# Properties predicted by machine learning for materials that may not exist (not calculations)

ML-r²SCAN predicts that orthorhombic MnAg2Hf in Cmmm, orthorhombic has a plasma frequency of 3.8 eV.
ML-r²SCAN gives Cu3Sn4 in R-3m a shear modulus of 31 GPa.